Surrogate-model predictions for materials that may not exist.

1. V7FeTeRu2S12 [P4/mmm]: ML-r2SCAN estimated band gap 0.00 eV
2. RbGe3As3 [Pnma, No. 62], silicon atom occupying an arsenic lattice site (Si_As): ML-HSE06 (remark: further charges may be stable) acceptor ionization energy (0/−) 0.12 eV
3. Mo3Te2Se4 [C2]: ML-r2SCAN and r2SCAN+rVV10 ε∞ 13.6
4. BaHfPoO6 [P42nm, No. 102]: ML-r2SCAN+U and HSE06 static dielectric constant κ 16.6
5. Si-Ba-Ca-O-N glass (cation ratio Si:Ba:Ca = 75:13:12, N/(N+O) = 0.58): ML-r2SCAN with HSE06's shift (remark: a learned potential made the glass; this method failed a lab check) estimated Eg (Tauc) 4.66 eV
6. MoNi2Co [I-4m2]: ML-r2SCAN modulus of rigidity 100 GPa
7. CsTc2F11 [Ibam, No. 72], native fluorine interstitial (F_i): ML-HSE06 (remark: further charges may be stable) acceptor ionization energy (0/−) 1.69 eV
8. (0001)-oriented SrPdWO6 surface [P-31c, No. 163], from the bulk band edges: ML-HSE06 ionization potential (IP) 5.21 eV
9. VN(100) on a NbO2(101) substrate: ML-r2SCAN+rVV10 with HSE06 band edges (remark: this method failed a lab check) ΦBn 0.43 eV
10. LaY3Ga [Pm-3m, No. 221]: ML-r2SCAN modulus of rigidity 28.1 GPa
11. monolayer BiOBr on As(01-12): ML-r2SCAN+rVV10 Wad (unrelaxed) 0.27 J m-2
12. NbRuSb [F-43m], interstitial F, in the growth that favours it most: ML-r2SCAN with HSE06 band edges (remark: further charges may be stable) midgap formation energy 2.81 eV
13. (10-14)-oriented SrAl2Sb2O7 surface [R32, No. 155]: ML-r2SCAN+rVV10 surface energy 1.01 J m-2
14. GaSe monolayer contacted by W(111): ML-r2SCAN+rVV10 with HSE06 band edges (remark: this method failed a lab check) ΦBn 1.56 eV
15. Ge–Sb–Te glass (21 at.% Ge, 28 at.% Sb and 51 at.% Te): ML-r2SCAN with HSE06's shift (remark: a learned potential made the glass; this method failed a lab check) estimated Eg (Tauc) 0.50 eV
16. As3O4Cl [P2/c], (210) surface, from the bulk band edges: ML-HSE06 ionization potential (IP) 7.11 eV
17. Ta3Fe2Re2B4C [R3m]: ML-r2SCAN, quasi-harmonic to first order r2SCAN-calculated average linear thermal expansivity at T = 300 K 5.3 ppm/K
18. FrZn2 [Fd-3m]: ML-r2SCAN resistivity ρ at 300 K 49 micro-ohm cm
19. Hf(0001) on Sc2Si2O7(110) (thortveitite structure): ML-r2SCAN+rVV10 with HSE06 band edges ΦBn 1.34 eV
20. Y2Pt3GaSn4 [P-4m2, No. 115]: ML-r2SCAN modulus of rigidity 21.3 GPa
21. Cu3Au(110) on a CuPN2(100) substrate: ML-r2SCAN+rVV10 with HSE06 band edges (remark: this method failed a lab check) ΦBn 2.31 eV
22. CdBeTe2 [I-42d, No. 122], nitrogen atom occupying a tellurium lattice site (N_Te): ML-r2SCAN+rVV10 with HSE06 band edges (remark: further charges may be stable) acceptor ionization energy (0/−) 0.08 eV
23. LaTa2N3 [P63/mcm, No. 193]: ML-LDA formation energy from the elements -1.46 eV per atom
24. Ag12Cd13Te22 [C2/m, No. 12]: ML-HSE06 estimated band gap 0.00 eV